ML estimates for known or invented materials (not simulated directly):

Compound  Symmetry  Theory  Electrical resistivity times electron mean free path (ρ·λ) for transport along the best axis [×10⁻¹⁶ Ω m²]
Ga5Ge4  Imma  ML-r2SCAN  17.1
YCaPd2As2  P6_3/mmc  ML-r2SCAN  15.9
Hf2AlPt3  Amm2  ML-r2SCAN  13.9
ordered Cs2K0.5Rb0.5Ag2F7  P4mm  ML-r2SCAN  32.5
YTaO  Imm2  ML-r2SCAN  13.0
Zr6Zn6P  Immm  ML-r2SCAN  16.0
AgPt5Se12  C2/m  ML-r2SCAN+rVV10  48.7
PrPt9Si2  I4_1/amd  ML-r2SCAN  17.8